Surrogate-model predictions

When the niobium–vacancy complex (Nb_Al–V_Al) in wurtzite aluminium nitride is calculated with estimated DFT-HSE06, the binding energy Eb for (Nb_Al–V_Al) (q = +1) from Nb_Al (q = +2) + V_Al (q = -1) (energy released on pairing) is 2.1 eV.
We ran ML-estimated DFT-HSE06 on the silver–zinc complex (Ag_Ga–Zn_Ga) in β-gallium sesquioxide and found that its binding energy Eb for (Ag_Ga–Zn_Ga) (q = +2) from Ag_Ga (q = +1) + Zn_Ga (q = +1) (energy released on pairing) is 0.16 eV.
When the tin–manganese complex (Sn_Ga–Mn_i) in wurtzite gallium mononitride (P6_3mc) is calculated with ML-estimated DFT-HSE06, the binding energy Eb for neutral pair from neutral constituents (energy released on pairing) is 0.1 eV.
We ran ML-estimated DFT-HSE06 on the indium–tin complex (In_Al–Sn_Al) in α-aluminum(III) oxide and found that its binding energy Eb for (In_Al–Sn_Al) (q = +1) from In_Al (q = 0) + Sn_Al (q = +1) (energy released on pairing) is 0.03 eV.
We ran estimated DFT-HSE06 on the tantalum–nitrogen complex (Ta_Hf–N_i) in ferroelectric orthorhombic hafnium(IV) oxide and found that its binding energy Eb for (Ta_Hf–N_i) (q = 0) from Ta_Hf (q = +1) + N_i (q = -1) (energy released on pairing) is 0.52 eV.
When the boron–copper complex (B_C–Cu_i) in cubic diamond (carbon) is calculated with ML-DFT-HSE06, the binding energy Eb for (B_C–Cu_i) (q = -1) from B_C (q = -1) + Cu_i (q = 0) (energy released on pairing) is 0.32 eV.
We ran ML-predicted DFT-HSE06 on the boron–chromium complex (B_Si–Cr_i) in zircon (ZrSiO4) and found that its binding energy Eb for (B_Si–Cr_i) (q = +1) from B_Si (q = -1) + Cr_i (q = +2) (energy released on pairing) is 1.91 eV.
We ran ML-DFT-HSE06 on the manganese–niobium complex (Mn_Si–Nb_Hf) in HfSiO4 (hafnium(IV) silicate) (I4_1/amd) and found that its binding energy Eb for (Mn_Si–Nb_Hf) (q = -1) from Mn_Si (q = -1) + Nb_Hf (q = 0) (energy released on pairing) is 1.11 eV.
We ran surrogate DFT-HSE06 on interstitial C next to interstitial Na in 4H-SiC (P63mc) and found that its binding energy Eb for (C_i–Na_i) (q = 0) from C_i (q = -1) + Na_i (q = +1) (energy released on pairing) is 1.39 eV.
When the lanthanum–magnesium complex (La_Hf–Mg_Zr) in HfZrO4 (hafnium zirconate) (Pc) (an ordered alloy) is calculated with ML-predicted DFT-HSE06, the binding energy Eb for (La_Hf–Mg_Zr) (q = +2) from La_Hf (q = +1) + Mg_Zr (q = +1) (energy released on pairing) is 1.01 eV.
When the nickel–vacancy complex (Ni_Ti–V_O) in anatase (titanium(IV) oxide) is calculated with ML-estimated DFT-HSE06, the binding energy Eb for (Ni_Ti–V_O) (q = 0) from Ni_Ti (q = -2) + V_O (q = +2) (energy released on pairing) is 0.8 eV.
When interstitial F next to interstitial vanadium (V, which isn't a vacancy) in diamond cubic Si (Fd-3m) is calculated with surrogate DFT-HSE06, the binding energy Eb for neutral pair from neutral constituents (energy released on pairing) is 1.82 eV.
When Cd on Zr's site next to interstitial F in monoclinic ZrO2 (P21/c) is calculated with surrogate DFT-HSE06, the binding energy Eb for (Cd_Zr–F_i) (q = 0) from Cd_Zr (q = 0) + F_i (q = 0) (energy released on pairing) is 1.16 eV.
When a boron self-interstitial paired with interstitial vanadium in c-boron nitride is calculated with estimated DFT-HSE06, the binding energy Eb for neutral pair from neutral constituents (energy released on pairing) is 4.26 eV.
We ran estimated DFT-HSE06 on the beryllium–nitrogen complex (Be_Mg–N_O) in MgO (magnesium monoxide) (Fm-3m) and found that its binding energy Eb for neutral pair from neutral constituents (energy released on pairing) is 0.53 eV.
When F on O's site next to interstitial Ni in wurtzite ZnO (P63mc) is calculated with ML-predicted DFT-HSE06, the binding energy Eb for (F_O–Ni_i) (q = +3) from F_O (q = +1) + Ni_i (q = +2) (energy released on pairing) is -1.21 eV.